# Learned estimates of DFT results for real and hypothetical materials

At the ML-r2SCAN+U shifted to the HSE06 gap level, BaMn3Sn2P6O24 (space group #1) shows an α_dir(589 nm) of 1.2 per μm.

At the ML-r2SCAN level, a Ru7IrSnGa5Zr2(0001) slab (space group #166) shows a mean of the two principal surface stresses (tension positive) of 2.23 N/m.

At the ML-r2SCAN level, IrLa2Ge2 (space group #129) shows a CIE L* of 73.0.

At the ML-r2SCAN level, Sr2ZnMnO2S2 (space group P3m1) (at 300 K) shows a phonon thermal conductivity of 5.1 W/mK.